Estimates, from a fitted model

# ML-estimated heat of formation [eV/atom]; ML-estimated room-temperature thermal conductivity [W/m·K]
Cs₃AuSe₂ (I4₁32) | -1.10 0.59
La₀.₉B₀.₁CoO₂.₉₉₂ | -2.57 4.1
BiSF | -1.30 1.3
Ca₂CuF₆ | -3.45 3.1
BaH₂OF₂ | -2.58 1.7
In3Ga2N5 | -0.32 31
Nb₃Bi₁₁O₂₄ (P1) | -1.70 0.8
Tc₂Sn | 0.02 15